Predictions of a model fitted to DFT for possibly hypothetical materials (not first-principles results).

When La3NbO7 (C2/c) is calculated with ML-r2SCAN meta-GGA, the predicted band-gap energy is 3.59 eV.
We ran ML-r2SCAN+U+rVV10 on Br8Fe2FrK (P-1, no. 2) and found that its effective mass (holes) is 5.4 m0.
When the MnAs(10-10) [P63/mmc]/MgAl2O4(110) [Fd-3m] interface is calculated with ML-r2SCAN+rVV10 with HSE06 band edges (remark: this method failed a lab check), the φ_Bn is 3.31 eV.
When the amorphous SiO2/HfO2 interface modified by an oxide layer of 50 at.% Ba and 50 at.% Sr on a cation basis is calculated with ML-r2SCAN meta-GGA (remark: a learned potential made the glass; this method failed a lab check; the HfO2 is largely crystalline), the threshold voltage shift ΔV_th is -1.289 V.
When AgNSc2SnV2 (I-42m, no. 121) is calculated with ML-r2SCAN meta-GGA, the predicted band-gap energy is 0.00 eV.
When substitutional C on the O site in SnHPO4 (stannous hydrogen phosphate) (P21/c, no. 14) is calculated with ML-r2SCAN+rVV10 with HSE06 band edges (remark: further charges may be stable), the (0/−) defect level above the top of the valence band is 1.37 eV.
When glassy Ti-Si-Zn-Ta-O (cation ratio Ti:Si:Zn:Ta = 46:23:16:15) is calculated with ML-r2SCAN with HSE06's shift (remark: a learned potential made the glass; this method failed a lab check), the predicted optical gap E_opt from Tauc extrapolation is 4.31 eV.
When a BaCu/HfO2 gate stack is calculated with ML-r2SCAN meta-GGA (remark: a learned potential made the glass), the unrelaxed W_ad is 2.23 J/m2.
When KNaNbO5Y (P4/nmm, no. 129) is calculated with ML-r2SCAN meta-GGA, the low-frequency dielectric constant is 12.4.
We ran ML-r2SCAN meta-GGA on B5Br3Li6Mg6N10 (R3m, no. 160) and found that its modulus of rigidity (G) is 25.0 GPa.
When glassy Hf-Al-Ge-O (cation ratio Hf:Al:Ge = 61:22:17) is calculated with ML-r2SCAN+rVV10 (remark: a learned potential made the glass), the ρ is 7.50 g/cm3.
When Cr6Mo2O24S (P21/c, no. 14) is calculated with ML-r2SCAN+U, the predicted band-gap energy is 1.46 eV.
We ran ML-r2SCAN meta-GGA on the (100) surface of BaMgGe (Pnma) (from the bulk band edges) and found that its ionization potential is 1.72 eV.
We ran ML-r2SCAN+rVV10 on Mg(NO3)2·2H2O (P21/c, no. 14) and found that its modulus of rigidity (G) is 16.1 GPa.
We ran ML-r2SCAN+rVV10 on single-layer ZrNCl/Ta2Se and found that its work per unit area to rigidly separate the interface is 0.31 J/m2.
We ran ML-r2SCAN+rVV10 on LiYTeAs18S16 (R3m) and found that its enthalpy of formation is -0.28 eV per atom.
We ran ML-r2SCAN meta-GGA on the (10-11) facet of AsHNNaO2 (R-3, no. 148) (from the bulk band edges) and found that its ionization potential is 6.61 eV.
We ran ML-HSE06 hybrid DFT on RaS4SrTi (P21/m, no. 11) and found that its ε_inf is 4.59.
When amorphous Sn54In34Ga12 oxide is calculated with ML-r2SCAN meta-GGA (remark: a learned potential made the glass), the ε_s is 14.9.
We ran ML-r2SCAN+rVV10 on glassy Hf27B8.4Al1.1O54N9.5 (remark: a learned potential made the glass) and found that its formation energy is -3.15 eV per atom.
When InMn2SnTi4 (P-4m2, no. 115) is calculated with ML-r2SCAN meta-GGA, the B_0 is 96 GPa.
We ran ML-r2SCAN+rVV10 with HSE06 band edges on the ThP(100) [Fm-3m]/InGaSb2(001) [P-4m2] [zincblende (100)] interface (remark: this method failed a lab check) and found that its φ_Bn is -0.02 eV.
When AgCa3Ni (P21/m, no. 11) is calculated with ML-r2SCAN meta-GGA, the B_0 is 32.7 GPa.
When CdTe/CdSe on a (001) CdTe substrate is calculated with ML-HSE06 + SOC (remark: this method failed a lab check), the conduction band offset E_c(CdSe) − E_c(CdTe) is -0.66 eV.
When paired B-on-Bi and Bi-on-B antisites in B2BiS4 (P4/nnc, no. 126) (charge: 0) is calculated with ML-r2SCAN meta-GGA, the site-exchange energy for two neighboring atoms is 4.51 eV.
When single-layer WSi2N4/TiC(100) is calculated with ML-r2SCAN+rVV10, the work per unit area to rigidly separate the interface is 0.40 J/m2.
When Zr7Sc6Cu6Si9Ni3 (P4/nmm) is calculated with ML-r2SCAN meta-GGA, the enthalpy of formation is -0.76 eV per atom.
When O6SnSrTi2 (P-1, no. 2) is calculated with ML-r2SCAN+rVV10, the predicted band-gap energy is 1.97 eV.
We ran ML-r2SCAN meta-GGA on MnO6Si2Zn (P21/c, no. 14) and found that its direction-averaged phonon thermal conductivity of the isotopically pure crystal at 300 K from the Boltzmann transport equation with r2SCAN is 3.3 W m⁻¹ K⁻¹.
When GaSb0.625As0.375/InSb0.1875P0.8125 on a (001) InP substrate is calculated with ML-HSE06 + SOC (remark: this method failed a lab check), the valence band offset E_v(GaAs0.375Sb0.625) − E_v(InP0.8125Sb0.1875) is 0.46 eV.
We ran ML-HSE06 hybrid DFT on KSScTe (P21/c, no. 14) and found that its predicted band-gap energy is 1.65 eV.
We ran ML-r2SCAN meta-GGA on BiCdLa3Te7 (P1, no. 1) and found that its average electron effective mass is 0.63 m0.